compound & space group & method & reflectivity (650 nm) [%] \\
\hline
HfAu4Al3 & P4/mmm & ML-r2SCAN meta-GGA & 65 \\
Al3Co2Au & C2/m & ML-r2SCAN meta-GGA & 48 \\
AsHfNi$_5$ & P4/mmm & ML-r2SCAN meta-GGA & 62 \\
Ni7Sn5 & C2/m & ML-r2SCAN meta-GGA & 57 \\
MgZr2Rh4Zn & R-3m & ML-r2SCAN meta-GGA & 50 \\
Ba$_4$Ge$_3$Ni$_{12}$Sb$_9$Sr$_2$ & P4/nmm & ML-r2SCAN meta-GGA & 48 \\
Cu$_4$In$_2$Ni$_4$Pd & Immm & ML-r2SCAN meta-GGA & 62 \\
AuGa$_2$Y$_5$ & Pmm2 & ML-r2SCAN meta-GGA & 56 \\
GeMnTi$_6$ & Pmmn & ML-r2SCAN meta-GGA & 56 \\
Al$_4$CaPtY$_2$ & Amm2 & ML-r2SCAN meta-GGA & 56 \\
Al$_2$Au$_4$Cu & R32 & ML-r2SCAN meta-GGA & 70 \\
LaV$_2$Zr & Cmm2 & ML-r2SCAN meta-GGA & 60 \\
AlSrZn$_6$ & Pmm2 & ML-r2SCAN meta-GGA & 67 \\
CCaSi$_2$W$_2$ & P4/mmm & ML-r2SCAN meta-GGA & 54 \\
Y3Au2Zn9 & Immm & ML-r2SCAN meta-GGA & 66 \\
LaGaAl2 & Ama2 & ML-r2SCAN meta-GGA & 64 \\
Cu$_8$GaIn$_2$ & C2/m & ML-r2SCAN meta-GGA & 70 \\
Pt7Mg & Fm-3m & ML-r2SCAN meta-GGA & 78 \\
LaNi$_9$Si$_3$ & C2/m & ML-r2SCAN meta-GGA & 61 \\
NbPtInZn & F-43m & ML-r2SCAN meta-GGA & 53 \\
Ca$_3$Co$_4$LiSi$_{32}$Y$_{12}$ & P-4m2 & ML-r2SCAN meta-GGA & 54 \\
La8Fe2B & C2/m & ML-r2SCAN meta-GGA & 61 \\
Sr$_3$Y$_4$Zn & P4/mmm & ML-r2SCAN meta-GGA & 57 \\
S$_2$Zr$_9$ & I4$_1$/amd & ML-r2SCAN meta-GGA & 58 \\
Al$_3$CoY & Pnma & ML-r2SCAN meta-GGA & 47 \\
Nb$_3$Ni$_2$Ru & P4/mmm & ML-r2SCAN meta-GGA & 62 \\
CaNiS$_3$Y & Cmcm & ML-r2SCAN meta-GGA & 19 \\
CaPd3In2 & C2/m & ML-r2SCAN meta-GGA & 66 \\
Ba$_2$LaPt$_2$ & Immm & ML-r2SCAN meta-GGA & 50 \\
Au$_3$La$_4$Pd & Pmm2 & ML-r2SCAN meta-GGA & 59 \\
YbMg5 & I4/mmm & ML-r2SCAN meta-GGA & 79 \\
InLa$_3$O & Imma & ML-r2SCAN meta-GGA & 61 \\